Q: What does ML-DFT-HSE06 give for Se_{P} in monoclinic Be2Ge2As3P (space group #5) (remark: further charges may be stable)?
A: The transition level above valence band (+1/0) is 1.19 eV.

Task: estimate the ML-r2SCAN with HSE06 band edges result for interstitial H in YVO4 (space group P21/c) (remark: further charges may be stable).
Answer: transition level above valence band (+1/0) 3.51 eV

Q: What does ML-DFT-HSE06 give for interstitial Mn in NaTlS2O7 (space group P-1) (remark: further charges may be stable)?
A: The transition level above valence band (+1/0) is 3.51 eV.

Task: estimate the ML-DFT-HSE06 result for interstitial Li in C (space group Fd-3m) (remark: further charges may be stable).
Answer: transition level above valence band (+1/0) 4.86 eV

Task: estimate the ML-DD-RSH-CAM result for Te_{Sb} in orthorhombic Na2AuSb (space group #63) (remark: further charges may be stable).
Answer: transition level above valence band (+1/0) 0.75 eV

Q: What does ML-DD-RSH-CAM give for Ni_{Ge} in orthorhombic germanium(IV) sulfide (space group #43) (remark: further charges may be stable)?
A: The transition level above valence band (+1/0) is 0.41 eV.

Q: What does ML-DFT-HSE06 give for Mo_{V} in cubic Cu3VS4 (space group #215) (remark: further charges may be stable)?
A: The transition level above valence band (+1/0) is 1.11 eV.

Task: estimate the ML-DFT-HSE06 result for Mo_{Nb} in tetragonal Li3NbC3O10 (space group #141) (remark: further charges may be stable).
Answer: transition level above valence band (+1/0) 2.60 eV

Task: estimate the ML-r2SCAN with HSE06 band edges result for interstitial Ga in Ga3AgRh2S8 (space group F-43m) (remark: further charges may be stable).
Answer: transition level above valence band (+1/0) 1.55 eV

Task: estimate the ML-DFT-HSE06 result for V_{O} in cubic magnesium metasilicate perovskite (remark: further charges may be stable).
Answer: transition level above valence band (+1/0) 3.78 eV

Task: estimate the ML-r2SCAN with HSE06 band edges result for Cl_{O} in triclinic BiGa7O12 (space group #2) (remark: further charges may be stable).
Answer: transition level above valence band (+1/0) 3.71 eV

Q: What does ML-r2SCAN+rVV10 with HSE06 band edges give for Se on Sb's site in CdInSbSe (space group P1) (remark: further charges may be stable)?
A: The transition level above valence band (+1/0) is 0.68 eV.

Q: What does ML-r2SCAN with HSE06 band edges give for V_{Zr} in cubic SZO (space group #221) (remark: further charges may be stable)?
A: The transition level above valence band (+1/0) is 1.37 eV.

Q: What does ML-DFT-HSE06 give for Cd_{S} in orthorhombic MgZn8Cd7S16 (space group #65) (remark: further charges may be stable)?
A: The transition level above valence band (+1/0) is 1.99 eV.

Q: What does ML-DFT-HSE06 give for Sc_{Ag} in triclinic AgZn3InS5 (space group #1) (remark: further charges may be stable)?
A: The transition level above valence band (+1/0) is 2.22 eV.

Task: estimate the ML-DFT-HSE06 result for F_{O} in monoclinic AgSnO(AsO4) (space group #15) (remark: further charges may be stable).
Answer: transition level above valence band (+1/0) 2.27 eV